Estimated by a model fitted to DFT

When P4/nmm ThOS(001) on Fd-3m CoAl2O4(100) is calculated with ML-r²SCAN+rVV10, the interface separation energy is 2.24 J m-2.
When ZrRh3 (100) (Pm-3m)/NdS2 (100) (P21/c) is calculated with ML-r²SCAN+rVV10 (remark: this method failed a lab check: work of separation), the interface separation energy is 2.91 J m-2.
We ran ML-r²SCAN+rVV10 on P4/nmm TaMoN(001) on P4/mmm SrNb4O6(001) and found that its interface separation energy is 1.93 J m-2.
We ran ML-r²SCAN+rVV10 on PbS (100) (Fm-3m)/TlBiS2 (10-14) (R-3m) and found that its interface separation energy is 0.86 J m-2.
We ran ML-r²SCAN+rVV10 on AcOCl (001) (P4/nmm)/GeO2 (100) (P42/mnm) and found that its interface separation energy is 0.91 J m-2.
We ran ML-r²SCAN+rVV10 on Pm-3m CsAu(100) on I-4 ZnGa2Te4(100) and found that its interface separation energy is 1 J m-2.
We ran ML-r²SCAN+rVV10 on LaZn5 (0001) (P6/mmm)/ScRh3 (110) (Pm-3m) and found that its interface separation energy is 3.81 J m-2.
We ran ML-r²SCAN+rVV10 on Pnma TiB(001) on Cmcm SnSe(010) (remark: this method failed a lab check: work of separation) and found that its interface separation energy is 2.31 J m-2.
When P4/mmm MnPt(001) on Fd-3m YPt2(100) is calculated with ML-r²SCAN+rVV10, the interface separation energy is 3.82 J m-2.
When Pnma GeSe(100) on Fd-3m Si(100) is calculated with ML-r²SCAN+rVV10, the interface separation energy is 1.02 J m-2.
We ran ML-r²SCAN+rVV10 on SrBi2O4 (100) (C2/m)/Cu2ZnGeS4 (110) (I-42m) and found that its interface separation energy is 0.33 J m-2.
We ran ML-r²SCAN+rVV10 on LuMg (100) (Pm-3m)/Ga2O3 (01-12) (R-3c) (remark: this method failed a lab check: work of separation) and found that its interface separation energy is 3.73 J m-2.